Formula; Functional; Remark; Estimated Tauc band gap [eV]
amorphous Ti45Si40Cu15 oxide; ML-r2SCAN with HSE06's shift; "a learned potential made the glass; this method failed a lab check"; 4.21
amorphous Zr40Se36P24; ML-r2SCAN with HSE06's shift; "a learned potential made the glass; this method failed a lab check"; 2.21
amorphous Hf40Y26W25Mg9 oxide; ML-r2SCAN with HSE06's shift; "a learned potential made the glass; this method failed a lab check"; 4.31
amorphous B0.81Si0.19O1.261N0.223; ML-r2SCAN with HSE06's shift; "a learned potential made the glass; this method failed a lab check"; 5.87
amorphous Zr60Hf40 oxide; ML-r2SCAN with HSE06's shift; "a learned potential made the glass; this method failed a lab check"; 5.15
amorphous Ge40Sb6Se38S16; ML-r2SCAN with HSE06's shift; "a learned potential made the glass; this method failed a lab check"; 1.09
amorphous Zr43Ta23Ti20Al14 oxide; ML-r2SCAN with HSE06's shift; "a learned potential made the glass; this method failed a lab check"; 4.45
amorphous Si51Al21Zn17La11 oxide; ML-r2SCAN with HSE06's shift; "a learned potential made the glass; this method failed a lab check"; 6.06